Surrogate-model predictions (not calculations):

| compound | symmetry | method | static dielectric constant ε<sub>0</sub> |
|---|---|---|---|
| rhombohedral Ti<sub>8</sub>Ni<sub>3</sub>W<sub>12</sub>O<sub>51</sub> | R-3, no. 148 | ML-r2SCAN+U and HSE06 | 16.5 |
| La3BiTe2O12 | P-1 | ML-r2SCAN and HSE06 | 19.2 |
| Sm2MgTiO6 | P21/c | ML-r²SCAN | 23.6 |
| cubic Mg<sub>2</sub>NH | Fd-3m, no. 227 | ML-r²SCAN | 12.1 |
| tetragonal K<sub>2</sub>PdSi<sub>5</sub>S<sub>12</sub> | P4/mbm, no. 127 | ML-r²SCAN | 6.43 |
| tetragonal La<sub>2</sub>O<sub>2</sub>(SeO<sub>4</sub>) | I4<sub>1</sub>/acd, no. 142 | ML-r²SCAN | 13.6 |
| trigonal Sr<sub>3</sub>Al<sub>2</sub>Si<sub>2</sub>GeSe<sub>10</sub> | P-3, no. 147 | ML-r2SCAN and r2SCAN+rVV10 | 14.5 |
| monoclinic TiV<sub>2</sub>O<sub>6</sub> | Cm, no. 8 | ML-r2SCAN+U and HSE06 | 31.3 |
| monoclinic SrZnSb | C2/m, no. 12 | ML-r2SCAN and r2SCAN+rVV10 | 19.0 |
| rhombohedral Al(NH<sub>3</sub>)Br<sub>3</sub> | R3m, no. 160 | ML-r2SCAN and r2SCAN+rVV10 | 4.86 |
| NaErSe2 | R-3m | ML-r²SCAN | 12.9 |
| Li11Nb12O36 | P1 | ML-r2SCAN and HSE06 | 34.4 |